Estimated by a model fitted to DFT

corundum alumina, Re_i diffusion, q = +2
functional: ML-predicted r2SCAN
migration barrier: 3.47 eV

α-quartz silica, vacancy-assisted diffusion of substitutional P on O sites, q = -1
functional: surrogate r2SCAN
migration barrier: 4.72 eV

zinc-blende boron nitride, vacancy-assisted diffusion of substitutional Se on N sites, q = +2
functional: ML-predicted r2SCAN
migration barrier: 7.51 eV

wurtzite zinc oxide, Ru_i diffusion, q = +4
functional: estimated r2SCAN
migration barrier: 1.54 eV

rutile tin dioxide, vacancy-assisted diffusion of substitutional Ge on Sn sites, q = -4
functional: ML-estimated r2SCAN
migration barrier: 2.35 eV

bixbyite scandium oxide, Pt_i diffusion, q = 0
functional: ML-r2SCAN
migration barrier: 1.5 eV

tetragonal tin monoxide, La_i diffusion, q = +3
functional: ML-estimated r2SCAN
migration barrier: 1.06 eV

InP (space group F-43m), Au migration by the interstitial mechanism, zinc-blende, charge +1
functional: surrogate r2SCAN
migration barrier: 0.65 eV

zinc-blende ZnSe, vacancy-assisted diffusion of substitutional Ta on Zn sites, q = 0
functional: ML-predicted HSE06
migration barrier: 1.74 eV

ZnTe (space group F-43m), Sn migration by the interstitial mechanism, zinc-blende, charge +1
functional: surrogate HSE06
migration barrier: 0.9 eV

3C-silicon carbide, W_i diffusion, q = +4
functional: ML-r2SCAN
migration barrier: 2.69 eV

bulk 2H-molybdenum disulfide, Bi_i diffusion, q = +1
functional: surrogate r2SCAN
migration barrier: 1.26 eV